# Predictions of a model fitted to DFT

| Compound | Symmetry | Theory | Shear wave velocity [km s⁻¹] |
|---|---|---|---|
| TaRuC | Pmma | ML-r2SCAN | 3.38 |
| Sr2Mg2As2O | P1 | ML-r2SCAN+rVV10 | 3.05 |
| Y2Cu2Ag5B6Ru | P2 | ML-r2SCAN | 2.75 |
| Nb3CrAl | Pm | ML-r2SCAN | 3.00 |
| rubidium hexafluorostannate | P-3m1 | ML-r2SCAN | 1.85 |
| CaSc2N3 | P63/mmc | ML-r2SCAN | 4.63 |
| CrSI | P-1 | ML-r2SCAN+rVV10 | 2.06 |
| HfAlAgPd3 | P-1 | ML-r2SCAN | 2.13 |
| Ni2PtGe4 | R-3m | ML-r2SCAN | 2.45 |
| Ca2NiPdPt | C2/c | ML-r2SCAN | 2.16 |
| AgMgAlS3 | Cm | ML-r2SCAN+rVV10 | 2.45 |
| Li3NpV2Se6 | P-1 | ML-r2SCAN | 2.38 |
| Sr2Al5Zn10Ag6 | Pmmm | ML-r2SCAN | 2.40 |
| Ra3SrGe8O8N8 | P1 | ML-r2SCAN | 2.57 |
| GeAgIn2 | Imm2 | ML-r2SCAN | 1.58 |
| Al2Cu2BP4S13 | P63 | ML-r2SCAN | 2.57 |
| La2NiAu3 | P6/mmm | ML-r2SCAN | 1.24 |
| Ca3YFe2Mo6O20 | P21/m | ML-r2SCAN+U | 3.99 |
| YHfCo | Cm | ML-r2SCAN | 2.01 |
| Y3Zr2Sc3Ti2N10 | P4mm | ML-r2SCAN | 5.23 |
| Nb5Ga | Cmmm | ML-r2SCAN | 2.44 |
| Er6Mn5Rh | Immm | ML-r2SCAN | 1.99 |
| Y6IrIn2 | P-62m | ML-r2SCAN | 2.08 |
| Ca2MgMnIn3Pd3 | R-3 | ML-r2SCAN | 1.86 |